# Approximate values from a learned model for materials that may not exist

Calculations on the a-SiO2/a-HfO2 heterostructure with a ternary oxide interlayer of 50 cation% Sr and 50 cation% La at a cation sheet density of 3.6×10¹⁴ cm⁻² with ML-DFT-r2SCAN (remark: a learned potential made the glass; this method failed a lab check; the HfO2 is largely crystalline) yield a Vth shift of -0.947 V.

With ML-r2SCAN+rVV10 with HSE06 band edges, we obtain for single-layer MoSi2N4/Bi(01-12) (remark: this method failed a lab check) an Ec − EF at the interface of 0.38 eV.

With an ML model of a dielectric-dependent hybrid + spin-orbit coupling, we obtain for the KNbO3/BiYO3 interface, (001) orientation, at the in-plane lattice constant of KTa0.75Nb0.25O3 (remark: this method failed a lab check) a barrier height for holes going from KNbO3 to BiYO3 of -0.96 eV.

With ML-r2SCAN+rVV10 with HSE06 band edges, we obtain for P63/mmc Li3P(0001) with a P-4m2 AlInP2(001) [zincblende (100)] overlayer, fit 4 a barrier height for holes going from AlInP2 to Li3P of -0.22 eV.

Calculations on the In0.75Ga0.25As/Al0.0625Ga0.9375Sb interface, (001) orientation, at the in-plane lattice constant of GaSb with ML-HSE06 + spin-orbit coupling (remark: this method failed a lab check) yield a barrier height for electrons going from In0.75Ga0.25As to Al0.0625Ga0.9375Sb of 0.90 eV.

With ML-r2SCAN+rVV10 with HSE06 band edges, we obtain for Pnma Sb2S3(100) with a R3m MoS2(0001) overlayer a barrier height for holes going from MoS2 to Sb2S3 of 0.06 eV.

Calculations on the Hg0.0625Zn0.625Cd0.3125S/Cd0.6875Mg0.3125S interface, (001) orientation, at the in-plane lattice constant of InP with ML-HSE06 + spin-orbit coupling (remark: this method failed a lab check) yield a barrier height for holes going from Hg0.0625Zn0.625Cd0.3125S to Cd0.6875Mg0.3125S of 0.47 eV.

With ML-DFT-HSE06, we obtain for K4BaSi2S6 (space group C2, No. 5) a predicted band gap of 3.96 eV.